Surrogate-model predictions

Pbcn FeAl3Si2(110) on Pm-3m YZn(110) by surrogate r²SCAN+rVV10 → interface separation energy 2.52 J m⁻²
orthorhombic Ni3B(001)/tetragonal CoPt(001) stack by surrogate r²SCAN+rVV10 → interface separation energy 4.73 J m⁻²
orthorhombic ScGe2(010)/hexagonal NiAs(10-11) stack by surrogate r²SCAN+rVV10 → interface separation energy 2.82 J m⁻²
tetragonal Ti2N(110)/tetragonal BaAu2O4(112) stack by surrogate r²SCAN+rVV10 (remark: this method failed a lab check: work of separation) → interface separation energy 7.36 J m⁻²
C15 NdMg2(111)/fcc Ag(111) stack by surrogate r²SCAN+rVV10 → interface separation energy 1.94 J m⁻²
C15 ZrW2(110)/monoclinic Nb2O5(100) stack by surrogate r²SCAN+rVV10 (remark: this method failed a lab check: work of separation) → interface separation energy 3.16 J m⁻²
L12 VIr3(100)/β-Ta2N(0001) stack by surrogate r²SCAN+rVV10 → interface separation energy 6.96 J m⁻²
orthorhombic Pd3S(110)/hexagonal AuSn(0001) stack by surrogate r²SCAN+rVV10 → interface separation energy 2.43 J m⁻²
In(101)/Ti2N(111) (anti-rutile type) interface by surrogate r²SCAN+rVV10 (remark: this method has passed no lab check, and failed one on pairs that react) → work of interfacial separation per unit area 1.85 J m⁻²
hexagonal TaSi2(0001)/hexagonal TiB2(0001) stack by surrogate r²SCAN+rVV10 → interface separation energy 5.48 J m⁻²
monoclinic NbTe2(10-1)/rhombohedral Ti5Al2C3(0001) stack by surrogate r²SCAN+rVV10 → interface separation energy 2.21 J m⁻²
orthorhombic YFeO3(110)/rhombohedral NdAlO3(0001) stack by surrogate r²SCAN+rVV10 → interface separation energy 3.15 J m⁻²
Au(111)/RuB2(110) (ruthenium diboride type) interface by surrogate r²SCAN+rVV10 (remark: this method has passed no lab check, and failed one on pairs that react) → work of interfacial separation per unit area 2.53 J m⁻²
orthorhombic PtSi(011)/cubic LaRu2(100) stack by surrogate r²SCAN+rVV10 → interface separation energy 3.41 J m⁻²
rhombohedral Ti8C5(01-12)/orthorhombic Cu2SnTe3(010) stack by surrogate r²SCAN+rVV10 → interface separation energy 1.7 J m⁻²
CsCl-type YbIn(110)/cubic ScNiBi(110) stack by surrogate r²SCAN+rVV10 (remark: this method failed a lab check: work of separation) → interface separation energy 1.84 J m⁻²
I4/mmm In(001) on Pnnm CuSe2(010) by surrogate r²SCAN+rVV10 → interface separation energy 1.09 J m⁻²
cubic NaF(100)/orthorhombic YCuS2(100) stack by surrogate r²SCAN+rVV10 → interface separation energy 0.46 J m⁻²
Im-3m W(111) on R-3m RbNdSe2(10-11) by surrogate r²SCAN+rVV10 (remark: this method failed a lab check: work of separation) → interface separation energy 1.36 J m⁻²
Pnnm PtO2(100) on P-4m2 InGaSb2(112) [zincblende (110)] by surrogate r²SCAN+rVV10 → interface separation energy 2.17 J m⁻²
fcc Au(111)/tetragonal Ta2Ni(211) stack by surrogate r²SCAN+rVV10 → interface separation energy 4.16 J m⁻²
orthorhombic Mo2C(010)/orthorhombic NbB(010) stack by surrogate r²SCAN+rVV10 → interface separation energy 4.9 J m⁻²
Fd-3m LaNi2(100) on C2/m NbTe2(10-1) by surrogate r²SCAN+rVV10 → interface separation energy 1.65 J m⁻²
tetragonal MnIr(101)/γ-AgI(100) stack by surrogate r²SCAN+rVV10 (remark: this method failed a lab check: work of separation) → interface separation energy 1.24 J m⁻²
orthorhombic K2S3(100)/monoclinic MgWO4(110) stack by surrogate r²SCAN+rVV10 → interface separation energy 0.56 J m⁻²
Y(0001)/CaWO4(001) (scheelite type) interface by surrogate r²SCAN+rVV10 (remark: this method failed a lab check: a work of adhesion's change between two substrates) → work of interfacial separation per unit area 1.75 J m⁻²
tetragonal Pt3Ge(101)/MAX-phase Ti2GaN(0001) stack by surrogate r²SCAN+rVV10 → interface separation energy 5.24 J m⁻²
AlB2-type YSi2(10-11)/hexagonal LaBr3(10-10) stack by surrogate r²SCAN+rVV10 (remark: this method failed a lab check: work of separation) → interface separation energy 0.34 J m⁻²
orthorhombic AuSn4(010)/tetragonal SnO2(110) stack by surrogate r²SCAN+rVV10 (remark: this method failed a lab check: work of separation) → interface separation energy 1.24 J m⁻²
cubic SrPd2(110)/orthorhombic ZrGe2(021) stack by surrogate r²SCAN+rVV10 → interface separation energy 2.48 J m⁻²
tetragonal Ta3B2(100)/tetragonal MgF2(110) stack by surrogate r²SCAN+rVV10 (remark: this method failed a lab check: work of separation) → interface separation energy 0.86 J m⁻²
monoclinic HfTe3(001)/tetragonal CsAgO(110) stack by surrogate r²SCAN+rVV10 (remark: this method failed a lab check: work of separation) → interface separation energy 0.38 J m⁻²